Properties predicted by machine learning for possibly hypothetical materials.

Within ML-r2SCAN+rVV10, FeAs2S6 in R3 is found to have an elastic constant (C11) of 93 GPa.

V3Pt16Rh15 in P4/mmm was studied in ML-r2SCAN (remark: probably metallic, and in good metals electrons carry most of the heat), where its minimum lattice thermal conductivity equals 0.99 W/(m K).